Rough figures, taken from calculations and perturbed at random.

[approximate r²SCAN] The impurity segregation energy (interface minus bulk In₀.₅Ga₀.₅As) for N substituting for As or P at the In₀.₅Ga₀.₅As/InP(001) interface (1.43×10¹⁴ per cm²) is -0.12 eV.
The table lists the approximate r²SCAN impurity segregation energy (interface minus bulk GaAs) for Sb in place of As at the interface of Al0.5Ga0.5As on GaAs(001) (0.78×10¹⁴ per cm²) as about 0.01 eV.
Note that the approximate HSE06 impurity segregation energy (interface minus bulk Al₀.₂₅Ga₀.₇₅N) for Al₀.₂₅Ga₀.₇₅N on (0001) GaN with Te substitution for N at the interface (2.85×10¹⁴ per cm²) is -0.24 eV.
Approximate r²SCAN | In₀.₂₅Ga₀.₇₅N on (0001) GaN with O substitution for N at the interface (0.95×10¹⁴ per cm²) | impurity segregation energy (interface minus bulk In₀.₂₅Ga₀.₇₅N) | -0.1 eV
Going by approximate HSE06, the impurity segregation energy (interface minus bulk In₀.₅Al₀.₅As) for Sn substituting for Al or In at the In₀.₅Al₀.₅As/InP(001) interface (1.43×10¹⁴ per cm²) should be about -0.12 eV.
In this work, the impurity segregation energy (interface minus bulk GaN) for Fe in place of Al or Ga at the interface of Al0.25Ga0.75N on GaN(0001) (2.85×10¹⁴ per cm²) at the approximate HSE06 level is about 0.04 eV.
The approximate HSE06 data give the segregation energy relative to bulk germanium for interstitial Br at the GaAs/Ge(110) interface (1.46×10¹⁴ per cm²) (remark: another sort of site lies lower) as about -0.3 eV.
Within approximate r²SCAN, the segregation energy relative to bulk silicon for the Ge/Si(110) heterostructure with an interfacial Ge or Si atom replaced by Sb (0.8×10¹⁴ per cm²) comes to 0.03 eV.
The impurity segregation energy (interface minus bulk Al₀.₂₅Ga₀.₇₅N) that approximate HSE06 assigns to In in place of Al or Ga at the interface of Al0.25Ga0.75N on GaN(0001) (2.85×10¹⁴ per cm²) is about 0.03 eV.
The approximate HSE06 data give the impurity segregation energy (interface minus bulk AlAs) for Mn substituting for Al or Ga at the AlAs/GaAs(001) interface (1.56×10¹⁴ per cm²) as about -0.1 eV.
For interstitial lithium at the interface of silicon grown on (001)-oriented Si₀.₇₅Ge₀.₂₅ (1.66×10¹⁴ per cm²) (remark: the alloy is an ordered stand-in), we find the approximate HSE06 segregation energy relative to bulk silicon to be about -0.08 eV.
The short answer is that the approximate HSE06 impurity segregation energy (interface minus bulk In₀.₅Al₀.₅P) for Si substituting for Al, Ga or In at the In₀.₅Al₀.₅P/In₀.₅Ga₀.₅P(001) interface (1.55×10¹⁴ per cm²) is -0.1 eV.
Density functional theory with approximate r²SCAN puts the impurity segregation energy (interface minus bulk Si₀.₇₅Ge₀.₂₅) for S in place of Ge or Si at the interface of Si0.75Ge0.25 on Si(001) (0.84×10¹⁴ per cm²) (remark: the alloy is an ordered stand-in) at 0.05 eV.
The approximate r²SCAN impurity segregation energy (interface minus bulk Si₀.₇₅Ge₀.₂₅) for interstitial copper at the interface of silicon grown on (001)-oriented Si₀.₇₅Ge₀.₂₅ (0.83×10¹⁴ per cm²) (remark: the alloy is an ordered stand-in) is about -0.1 eV.
Note on Be substituting for Al or Ga at the Al₀.₅Ga₀.₅As/GaAs(001) interface (0.78×10¹⁴ per cm²): impurity segregation energy (interface minus bulk GaAs) with approximate r²SCAN is 0.0 eV.
For the Ge/Si(111) heterostructure with an interfacial Ge or Si atom replaced by Mg (1.95×10¹⁴ per cm²), approximate HSE06 gives the segregation energy relative to bulk germanium as about 0.1 eV.
The entry for Si substituting for Al or Ga at the Al₀.₂₅Ga₀.₇₅As/GaAs(001) interface (0.78×10¹⁴ per cm²) records the approximate r²SCAN impurity segregation energy (interface minus bulk GaAs) as 0.0 eV.
For Ge substituting for Al or Ga at the Al₀.₂₅Ga₀.₇₅N/GaN(0001) interface (2.85×10¹⁴ per cm²), approximate r²SCAN gives the impurity segregation energy (interface minus bulk GaN) as about 0.05 eV.
